A fitted model's guesses for real and hypothetical materials (not simulated directly).

Crystal & Theory & Remark & Schottky barrier height for electrons [eV] \\
\hline
InGaP$_{2}$(110)/Ni$_{4}$B$_{3}$ interface & ML-r²SCAN with HSE06 band edges & this method failed a lab check & 0.76 \\
RuB2 on AlP(110) & ML-r²SCAN with HSE06 band edges & this method failed a lab check & 0.66 \\
MgCu2 on CdZnTe2(001) & ML-r²SCAN with HSE06 band edges & this method failed a lab check & 0.41 \\
PdGa5 on β-Ga2O3(100) & ML-r²SCAN with HSE06 band edges & this method failed a lab check & 0.41 \\
Ga$_{2}$AsP(001)/Mo$_{2}$N interface & ML-r²SCAN with HSE06 band edges & this method failed a lab check & 1.09 \\
α-Ga$_{2}$O$_{3}$(0001)/NbSn$_{2}$ interface & ML-r²SCAN with HSE06 band edges & this method failed a lab check & 1.13 \\
BeTe(110)/NbS interface & ML-r²SCAN with HSE06 band edges & this method failed a lab check & 1.96 \\
PdGe on GaN(000-1) & ML-r²SCAN with HSE06 band edges & this method failed a lab check & 1.33 \\
c-BN(110)/YIr interface & ML-r²SCAN with HSE06 band edges & this method failed a lab check & 2.56 \\
ZnO(000$\bar{1}$)/Zr$_{2}$Pd interface & ML-r²SCAN with HSE06 band edges & this method failed a lab check & -0.11 \\
ZnO(10$\bar{1}$0)/AuPb$_{2}$ interface & ML-r²SCAN with HSE06 band edges & this method failed a lab check & 0.01 \\
AlGaN$_{2}$(10$\bar{1}$0)/TaPt$_{3}$ interface & ML-r²SCAN with HSE06 band edges & this method failed a lab check & 1.80 \\
ZnO(0001)/Ta$_{2}$AlC interface & ML-r²SCAN with HSE06 band edges & this method failed a lab check & -0.58 \\
LaTe on GaN(000-1) & ML-r²SCAN with HSE06 band edges & this method failed a lab check & 1.34 \\
O-terminated diamond(100)/ScSi interface & ML-r²SCAN with HSE06 band edges & this method failed a lab check & 3.27 \\
InGaAs$_{2}$(110)/Pt$_{5}$Ga$_{3}$ interface & ML-r²SCAN with HSE06 band edges & this method failed a lab check & -0.02 \\